Estimates, from a fitted model

For each compound: ML-estimated volume per atom [Å³ per atom]; ML-estimated modulus of compression [gigapascals]; ML-estimated thermal conductivity [W/(m K)]
Ga1.95La0.05P3H11O13 is 10.1 29.7 1.92
GeIrSe is 17.7 155 10.6
Cs2H2Bi10O17 is 17.7 36.3 0.81
SrLa2FeSe5 is 26 57 0.85
GaH15N5I3 is 13.5 14.1 1.37
Cs2DyI6K is 48 11.3 0.451
In2GeS4 is 23 42.5 1.07
Tb4MnO7 is 13.6 151 2.44
Ag2CoCs6C4N4O3 is 26 21.6 0.79
OsEr is 19.3 153 42.2
H6BaC4O6 is 10.5 21.8 1.51
La3Zr6N11 is 14.1 162 3.30
Au2Fe12P7 is 12.2 172 2.52
Si2Au7 is 16.7 132 26.9
H2Ca(SeO3)2 is 13.1 34.7 1.63
orthorhombic Li2CrCaN3 [Pbca, no. 61] is 11.7 85 3.67
YbAl10Co2 is 16.4 100 30.7
Co3C2N4Cl2 is 13.9 59 5.3
MnAg is 16.6 83 46.7
CrF2S6 is 19.9 18.2 2.80
KAgMoH4O6 is 12.5 28.4 0.86
Cs2MgP7 is 29 17.4 1.37
InIrF6 is 13.3 38.5 3.20
monoclinic LiCoNO4 [P21/c, no. 14] is 10.2 49.3 2.20